Estimated by a model fitted to DFT

B2 TbMg(110)/D88 Ti₅Si₃(101̄0) by ML-predicted r2SCAN+rVV10 -> work of separation 2.77 J/m²
P4/nmm LaSF(001) on Pm-3m SrTiO3(100) by ML-predicted r2SCAN+rVV10 -> work of separation 0.87 J/m²
orthorhombic BaH₂(001)/cubic NaCl(100) by ML-predicted r2SCAN+rVV10 -> work of separation 0.33 J/m²
Fm-3m Al(111) on F-43m CuCl(111)A by ML-predicted r2SCAN+rVV10 (remark: this method failed a lab check: work of separation) -> work of separation 0.46 J/m²
antiperovskite Ti₃InN(100)/β′-TaRu(101) by ML-predicted r2SCAN+rVV10 -> work of separation 4.29 J/m²
Pbcn FeAl3Si2(100) on P-3m1 MgCl2(0001) by ML-predicted r2SCAN+rVV10 (remark: this method failed a lab check: work of separation) -> work of separation 0.21 J/m²
orthorhombic Ni₃B(010)/hexagonal AuSn(0001) by ML-predicted r2SCAN+rVV10 -> work of separation 3.46 J/m²
orthorhombic CaTi₂O₄(001)/cubic NaBr(100) by ML-predicted r2SCAN+rVV10 (remark: this method failed a lab check: work of separation) -> work of separation 0.62 J/m²
Pd(111)–ZrSi(111) interface by ML-predicted r2SCAN+rVV10 (remark: this method has passed no lab check, and failed one on pairs that react) -> work of separation 4.06 J/m²
zinc-blende ZnTe(100)/trigonal HfS₂(0001) by ML-predicted r2SCAN+rVV10 -> work of separation 0.26 J/m²
fcc Au(110)/hexagonal Hf₅Si₃(101̄1) by ML-predicted r2SCAN+rVV10 -> work of separation 3.84 J/m²
tetragonal FePt(001)/monoclinic HfSe₃(001) by ML-predicted r2SCAN+rVV10 (remark: this method failed a lab check: work of separation) -> work of separation 2.28 J/m²
Fm-3m Ni(111) on C2/m NbAs2(001) by ML-predicted r2SCAN+rVV10 -> work of separation 3.69 J/m²
fcc Pt(100)/orthorhombic Ta₃N₅(001) by ML-predicted r2SCAN+rVV10 (remark: this method failed a lab check: work of separation) -> work of separation 2.43 J/m²
scheelite-type CaZnF₄(001)/monoclinic AlGa₃N₄(010) [wurtzite (11-20)] by ML-predicted r2SCAN+rVV10 -> work of separation 2.3 J/m²
P-6m2 WC(10-10) on I4/mmm WSi2(101) by ML-predicted r2SCAN+rVV10 -> work of separation 3.91 J/m²